Q: What does ML-DD-RSH-CAM give for the H interstitial in Au4V2O11 (space group P-1, no. 2) (remark: further charges may be stable)?
A: The transition level above valence band (+1/0) is 2.02 eV.

Q: What does ML-r2SCAN+rVV10 with HSE06 band edges give for Ge-site As in Na2MgGeTe4 (space group I-42m, no. 121) (remark: further charges may be stable)?
A: The transition level above valence band (+1/0) is 0.71 eV.

Task: estimate the ML-HSE06 result for Sr-site La in SrSi7P10 (space group P1, no. 1) (remark: further charges may be stable).
Answer: transition level above valence band (+1/0) 1.28 eV

Q: What does ML-HSE06 give for interstitial N in ZrVN3 (space group P2_1/m, no. 11) (remark: further charges may be stable)?
A: The transition level above valence band (+1/0) is 1.27 eV.

Task: estimate the ML-r2SCAN with HSE06 band edges result for Li-site Mg in Li2Te2O7 (space group P-1, no. 2) (remark: further charges may be stable).
Answer: transition level above valence band (+1/0) 3.20 eV

Q: What does ML-r2SCAN with HSE06 band edges give for O-site F in Ba3Nb2O2(PO4)4 (space group P-1, no. 2) (remark: further charges may be stable)?
A: The transition level above valence band (+1/0) is 3.55 eV.

Task: estimate the ML-r2SCAN+rVV10 with HSE06 band edges result for Sc-site Sm in BiScS3 (space group P2_1/m, no. 11) (remark: further charges may be stable; 4f levels left out).
Answer: transition level above valence band (+1/0) 0.01 eV

Task: estimate the ML-HSE06 result for Zn-site Ni in ZnTa2O6 (space group Pbcn, no. 60) (remark: further charges may be stable).
Answer: transition level above valence band (+1/0) 1.01 eV

Q: What does ML-HSE06 give for interstitial Si in BaSiN2 (space group P2_1/c, no. 14) (remark: further charges may be stable)?
A: The transition level above valence band (+1/0) is 2.37 eV.

Task: estimate the ML-r2SCAN+rVV10 with HSE06 band edges result for a Zn-site vacancy in ordered ZnSnAs1.5P0.5 (space group C2, no. 5) (remark: further charges may be stable).
Answer: transition level above valence band (+1/0) 0.26 eV

Q: What does ML-HSE06 give for the H interstitial in ordered Hg0.25Cd0.75S (space group P-43m, no. 215) (remark: further charges may be stable)?
A: The transition level above valence band (+1/0) is 1.66 eV.

Q: What does ML-HSE06 give for As on Si's site in Ag2SrSiTe2S2 (space group C2) (remark: further charges may be stable)?
A: The transition level above valence band (+1/0) is 0.35 eV.

Q: What does ML-r2SCAN with HSE06 band edges give for F on Se's site in GeIrSe (space group P21) (remark: further charges may be stable)?
A: The transition level above valence band (+1/0) is 0.55 eV.

Q: What does ML-r2SCAN with HSE06 band edges give for S-site Cl in SbRhS (space group P2_13, no. 198) (remark: further charges may be stable)?
A: The transition level above valence band (+1/0) is 1.44 eV.

Q: What does ML-r2SCAN with HSE06 band edges give for Sn-site Sb in Ga4SnS7 (space group Pc, no. 7) (remark: further charges may be stable)?
A: The transition level above valence band (+1/0) is 2.21 eV.

Q: What does ML-r2SCAN with HSE06 band edges give for Zn on Cu's site in BaCuScS3 (space group Cmcm) (remark: further charges may be stable)?
A: The transition level above valence band (+1/0) is 1.75 eV.

Task: estimate the ML-DD-RSH-CAM result for the Li interstitial in ordered In0.5Al0.5N (space group Pna2_1, no. 33) (remark: further charges may be stable).
Answer: transition level above valence band (+1/0) 3.24 eV

Q: What does ML-DD-RSH-CAM give for a F-site vacancy in Sr4Mg10Sn7F56 (space group R-3, no. 148) (remark: further charges may be stable)?
A: The transition level above valence band (+1/0) is 8.46 eV.

Q: What does ML-HSE06 give for Dy-site Ti in Dy3AgGeS7 (space group P6_3, no. 173) (remark: further charges may be stable; 4f levels left out)?
A: The transition level above valence band (+1/0) is 1.15 eV.

Q: What does ML-r2SCAN with HSE06 band edges give for interstitial S in B2OS2 (space group R-3m, no. 166) (remark: further charges may be stable)?
A: The transition level above valence band (+1/0) is 0.67 eV.

Q: What does ML-r2SCAN with HSE06 band edges give for Hf on Hg's site in Hg2HfSe4 (space group Pnma) (remark: further charges may be stable)?
A: The transition level above valence band (+1/0) is 1.34 eV.

Q: What does ML-HSE06 give for Y on the K site in KY2CuSe4 (space group Cmcm, no. 63) (remark: further charges may be stable)?
A: The transition level above valence band (+1/0) is 1.71 eV.

Task: estimate the ML-r2SCAN with HSE06 band edges result for Al on N's site in Mg3Al2N4 (space group C2/c) (remark: further charges may be stable).
Answer: transition level above valence band (+1/0) 2.53 eV

Task: estimate the ML-HSE06 result for As-site C in Ca3AlAs3 (space group Cmce, no. 64) (remark: further charges may be stable).
Answer: transition level above valence band (+1/0) 0.01 eV